{"compound": "CsBaVS4", "space_group": "Pnma", "method": "ML-r2SCAN and r2SCAN+rVV10", "ionic permittivity": 5.0}
{"compound": "Mg2AuInS4", "space_group": "I-42m", "method": "ML-r2SCAN and r2SCAN+rVV10", "ionic permittivity": 3.45}
{"compound": "Mg2AlIrO6", "space_group": "P-1", "method": "ML-PBEsol+U", "ionic permittivity": 10.2}
{"compound": "CrCd4Si2RhO11", "space_group": "C2/c", "method": "ML-r2SCAN+U and HSE06", "ionic permittivity": 7.8}
{"compound": "C6H12N2O5", "space_group": "C2/c", "method": "ML-r2SCAN meta-GGA", "ionic permittivity": 1.62}
{"compound": "TlAuO2F6", "space_group": "P6_3mc", "method": "ML-r2SCAN and r2SCAN+rVV10", "ionic permittivity": 2.65}
{"compound": "NaSr2ClO6", "space_group": "Fm-3m", "method": "ML-r2SCAN meta-GGA", "ionic permittivity": 10.5}
{"compound": "Sc2SbO4(AsO4)", "space_group": "P2_1", "method": "ML-r2SCAN meta-GGA", "ionic permittivity": 8.8}
{"compound": "ZnP2", "space_group": "I4_122", "method": "ML-r2SCAN meta-GGA", "ionic permittivity": 3.47}
{"compound": "HfMnAl3PO9", "space_group": "P2_1/c", "method": "ML-r2SCAN+U and HSE06", "ionic permittivity": 6.6}
{"compound": "RbUO2(ClO3)3", "space_group": "R-3c", "method": "ML-r2SCAN meta-GGA", "ionic permittivity": 3.25}
{"compound": "Cu2VF9", "space_group": "P-3m1", "method": "ML-r2SCAN+U and HSE06", "ionic permittivity": 5.0}
{"compound": "Ra2Mn3Cu6Ge3S14", "space_group": "P1", "method": "ML-r2SCAN and HSE06", "ionic permittivity": 4.6}
{"compound": "Ca6AlCoN6", "space_group": "P1", "method": "ML-r2SCAN and HSE06", "ionic permittivity": 10.3}
{"compound": "Sr3V6Si4O26", "space_group": "P-62m", "method": "ML-r2SCAN meta-GGA", "ionic permittivity": 14.8}
{"compound": "SrTeS2", "space_group": "Pm", "method": "ML-r2SCAN and r2SCAN+rVV10", "ionic permittivity": 13.1}